Machine-learning estimates, not calculations

Nb₂C(011̄2) covered by Hf(0001) by ML-predicted r²SCAN+rVV10 (remark: this method has passed no lab check, and failed one on pairs that react) => work of separation 3.77 J/m²
I-43d Y2C3(100) on P4/nmm ZrS(001) by ML-predicted r²SCAN+rVV10 => work of separation 1.34 J/m²
YNi₂(110) (Fd3̄m) on top of Ti₃Se₄(101̄0) (P6₃/m) by ML-predicted r²SCAN+rVV10 => work of separation 2.08 J/m²
Ni(111) on BaSO4(100) (baryte structure) by ML-predicted r²SCAN+rVV10 (remark: this method failed a lab check: a work of adhesion's change between two substrates) => work of separation 0.64 J/m²
AgAlS₂(101) (I4̄2d) on top of Ge(100) (Fd3̄m) by ML-predicted r²SCAN+rVV10 => work of separation 0.89 J/m²
Fd-3m NdMg2(100) on Pm-3m HoHg(110) by ML-predicted r²SCAN+rVV10 => work of separation 2 J/m²
Li(111) (Im3̄m) on top of Ba₅Nb₄O₁₅(0001) (P3̄m1) by ML-predicted r²SCAN+rVV10 (remark: this method failed a lab check: work of separation) => work of separation 1.45 J/m²
Cu(110) (Fm3̄m) on top of GdTaO₄(010) (P2/c) by ML-predicted r²SCAN+rVV10 (remark: this method failed a lab check: work of separation) => work of separation 1.07 J/m²
ScTaO₄(010) (P2/c) on top of SrZrN₂(101̄4) (R3̄m) by ML-predicted r²SCAN+rVV10 => work of separation 1.22 J/m²
Li₃PO₄(110) covered by Tl(0001) by ML-predicted r²SCAN+rVV10 (remark: this method failed a lab check: a work of adhesion's change between two substrates) => work of separation 0.34 J/m²
Hf₅Ge₃(0001) (P6₃/mcm) on top of Ge₂As₂Te₅(0001) (P3̄m1) by ML-predicted r²SCAN+rVV10 (remark: this method failed a lab check: work of separation) => work of separation 2.55 J/m²
P4/mbm Hf3Si2(100) on Fm-3m HgPo(100) by ML-predicted r²SCAN+rVV10 => work of separation 2.27 J/m²
Ta(110) (Im3̄m) on top of ZrNi₃(0001) (P6₃/mmc) by ML-predicted r²SCAN+rVV10 => work of separation 4.5 J/m²
B-terminated NbB₂(0001) covered by TiAl(101) by ML-predicted r²SCAN+rVV10 (remark: this method has passed no lab check, and failed one on pairs that react) => work of separation 4.46 J/m²
Imm2 Cu2GeTe3(010) on R-3m Th3N4(0001) by ML-predicted r²SCAN+rVV10 (remark: this method failed a lab check: work of separation) => work of separation 0.85 J/m²
ZnO(112̄0) covered by Pb(001) by ML-predicted r²SCAN+rVV10 (remark: this method failed a lab check: a work of adhesion's change between two substrates) => work of separation 0.65 J/m²
Rh₂P(110) (Fm3̄m) on top of TaN(100) (Fm3̄m) by ML-predicted r²SCAN+rVV10 => work of separation 2.92 J/m²
Zr₃Al₃C₅(0001) (P6₃/mmc) on top of ZnO(0001)B (P6₃mc) by ML-predicted r²SCAN+rVV10 (remark: this method failed a lab check: work of separation) => work of separation 4.29 J/m²
Fdd2 PdF4(110) on P63/mmc Al5C3N(0001) by ML-predicted r²SCAN+rVV10 => work of separation 1.96 J/m²
Pd(001) on SiC(11−20) (4H structure) by ML-predicted r²SCAN+rVV10 (remark: this method failed its lab check) => work of separation 3.55 J/m²
NaCl(110) (Fm3̄m) on top of CoAl₂O₄(100) (Fd3̄m) by ML-predicted r²SCAN+rVV10 => work of separation 1 J/m²
TbHg(110) (Pm3̄m) on top of AgAlSe₂(101) (I4̄2d) by ML-predicted r²SCAN+rVV10 (remark: this method failed a lab check: work of separation) => work of separation 1.61 J/m²
Rh(111) (Fm3̄m) on top of SrMg₂N₂(101̄1) (P3̄m1) by ML-predicted r²SCAN+rVV10 (remark: this method failed a lab check: work of separation) => work of separation 1.78 J/m²
K₂Se₃(110) (Cmc2₁) on top of MgF₂(110) (P4₂/mnm) by ML-predicted r²SCAN+rVV10 => work of separation 0.47 J/m²
Fd-3m LaPt2(111) on Fm-3m Rb2O(111) by ML-predicted r²SCAN+rVV10 (remark: this method failed a lab check: work of separation) => work of separation 1.39 J/m²
IrGe(001) (Pnma) on top of YGe₃(010) (Cmcm) by ML-predicted r²SCAN+rVV10 => work of separation 2.75 J/m²
Pd₂Ge(101̄0) (P6̄2m) on top of Ba₂PbO₄(001) (I4/mmm) by ML-predicted r²SCAN+rVV10 (remark: this method failed a lab check: work of separation) => work of separation 1.27 J/m²
Mo(110) (Im3̄m) on top of GaAs(100) (F4̄3m) by ML-predicted r²SCAN+rVV10 (remark: this method failed a lab check: work of separation) => work of separation 3.23 J/m²
YAg(110) (Pm3̄m) on top of TbVO₄(110) (I4₁/amd) by ML-predicted r²SCAN+rVV10 (remark: this method failed a lab check: work of separation) => work of separation 1.93 J/m²
Hf(0001) on NaTaO3(120) (orthorhombic perovskite structure) by ML-predicted r²SCAN+rVV10 (remark: this method failed a lab check: a work of adhesion's change between two substrates) => work of separation 2.37 J/m²
MgAu(100) (Pm3̄m) on top of Si(111) (Fd3̄m) by ML-predicted r²SCAN+rVV10 (remark: this method failed a lab check: work of separation) => work of separation 2.42 J/m²
Fm-3m Cu(100) on Fm-3m Rh(110) by ML-predicted r²SCAN+rVV10 => work of separation 3.71 J/m²